# Surrogate-model predictions for known or invented materials (not simulated directly)

crystal & space group & system & theory & remark & (+/0) charge transition level above the VBM [eV] \\
\hline
nickel diphosphide & P2$_1$/c & vacant Ni site & ML-r2SCAN with HSE06 band edges & further charges may be stable & 0.16 \\
lithium calcium technetium nitride (LiCa$_2$TcN$_4$) & Pmn2$_1$ & N self-interstitial & ML-hybrid DFT (HSE06) & further charges may be stable & 1.42 \\